Estimates, from a fitted model

# ML-estimated elastic constant C12 [GPa]; ML-estimated thermal conductivity [W m⁻¹ K⁻¹]; ML-estimated enthalpy of formation from the elements [eV/atom]
Ru0.25In1.75O3 | 136 4.1 -1.78
Cs$_{10}$O$_9$Zr$_2$ | 17.3 0.75 -2.13
S$_{19}$V$_{10}$ | 27.8 5.1 -0.98
Cl$_2$CsK | 7.9 1.4 -2.28
V$_{0.04}$Bi$_{1.96}$O$_3$ | 24.2 1.1 -1.26
BrCl$_3$RbSb | 8.1 0.40 -1.34
Mg0.38Pd1.62 [P4/mmm] | 133 59 -0.35
GeLaSb$_5$ | 31.9 8 -0.44